Estimates only: a machine-learned model predicted what each named method would give, and no value below is a calculation or measurement. Some random noise has been added.

Density functional theory with ML-predicted HSE06 puts the pair binding energy (energy of the isolated neutral defects minus that of the neutral pair) for the first-neighbour pair formed by an empty Si lattice site and substitutional Cr on the Zr site in zircon, ZrSiO4 at 3.5 eV.
Q: What is the ML-predicted HSE06 pair binding strength (energy by which the neutral pair lies below its separate neutral constituents) for the 1NN complex of interstitial vanadium with an interstitial B atom in β-Ga2O3? A: -0.87 eV.
Our ML-predicted HSE06 estimate of the defect-pair binding energy (all species neutral, positive for attraction) for a single Pd interstitial and an extra O atom between lattice sites in adjacent positions in the ZnS (F-43m) lattice is 2.5 eV.
Based on ML-predicted HSE06, the pair dissociation energy (energy needed to split the neutral pair into isolated neutral defects) for the nearest-neighbour pair of the Cl_As substitutional defect and Ag at a site normally held by Ga in InGaAs2 (P-4m2) is estimated at 1.87 eV.
System: a complex of one Pt atom in an interstitial position and H on the O sublattice at nearest-neighbour separation in ZnO; functional: ML-predicted HSE06; association energy (energy released on pairing, with all species neutral): about 2.91 eV.
The ML-predicted HSE06 defect binding energy (pair and separate parts all uncharged, positive means bound) for a single H interstitial captured by a single Al vacancy in AlAs (F-43m) is about 3.2 eV.
Density functional theory with ML-predicted HSE06 puts the pair binding energy (neutral charge states, negative if unbound) for a pair of adjacent defects in In2O3 comprising Li at a site normally held by In and a single Ti interstitial at 7.76 eV.
Using ML-predicted HSE06, we find that the defect binding energy (pair and separate parts all uncharged, positive means bound) for the V_Ga defect and N at an interstitial site in adjacent positions in the zinc-blende GaSb lattice is 1.0 eV.
The neutral-pair binding energy (positive when the pair is more stable than its separate neutral parts) for the nearest-neighbour pair of Pt at an interstitial site and one Ni atom in an interstitial position in ZnO (P63mc), according to ML-predicted HSE06, is 1.8 eV.
Density functional theory with ML-predicted HSE06 puts the pair stabilization energy (energy saved by combining two neutral defects into a neutral complex) for an interstitial W atom immediately neighbouring H at a site normally held by O in cuprite Cu2O at about 0.8 eV.
Entry for Sr on the Cu sublattice directly beside one Na atom in place of a host Cu atom in cuprite Cu2O: ML-predicted HSE06 pair dissociation energy (energy needed to split the neutral pair into isolated neutral defects) = 1.8 eV.
Q: What is the ML-predicted HSE06 binding energy (neutral pair relative to its separate neutral parts, positive if bound) for substitutional vanadium on the Al site in the first coordination shell of an empty Al lattice site in zinc-blende AlAs? A: about 2.4 eV.
Modelling one Te atom in place of a host S atom and substitutional As on the S site on neighbouring sites in ZnS with ML-predicted HSE06, one finds that the binding energy (energy released when two neutral defects form a neutral pair) is 0.21 eV.
In the case of the C_Mo substitutional defect as a nearest neighbour of As on the Mo sublattice in monolayer MoTe2, the complex binding energy (sum of the two neutral formation energies minus that of the neutral pair) from ML-predicted HSE06 is 0.9 eV.
